ML-r²SCAN+rVV10 predicts that the Sr(111)/fluorite-structured BaF2(111) interface has a film–substrate separation of 2.45 Å.
ML-r²SCAN+rVV10 predicts that Ce(001) on YF3(010) (β-YF3 structure) has a film–substrate separation of 2.18 Å.
ML-r²SCAN+rVV10 predicts that the Rh(111)/V-terminated A15-structured V3Si(111) interface has a film–substrate separation of 1.60 Å.
ML-r²SCAN+rVV10 gives the Na(110)/rock salt-structured HfC(001) interface a film–substrate separation of 2.60 Å.
ML-r²SCAN+rVV10 predicts that the Pt(111)/anti-CdI2-structured Ta2C(01−11) interface has a film–substrate separation of 2.12 Å.
ML-r²SCAN+rVV10 predicts that the Pt(111)/Ti-terminated 211 MAX-structured Ti2AlN(0001) interface has a film–substrate separation of 2.14 Å.
ML-r²SCAN+rVV10 predicts that Tl(0001) on NbB(010) (CrB structure) has a film–substrate separation of 2.39 Å.
ML-r²SCAN+rVV10 predicts that the CuZn(110)/Sn-terminated 211 MAX-structured Zr2SnC(0001) interface has a film–substrate separation of 2.46 Å.